These calculated values have been blurred a little, so none is exact

Formula  Space group  System  Functional  Remark  Energy of the +2/+1 transition above the valence band top [eV]
HfO2  Pca21  1NN complex of an extra H atom between lattice sites with a single Hf vacancy  approximate HSE06  the host may rearrange around v_Hf–H_i(+2); a lower state of v_Hf–H_i(+2) may be missing; the host may rearrange around v_Hf–H_i(+1)  0.31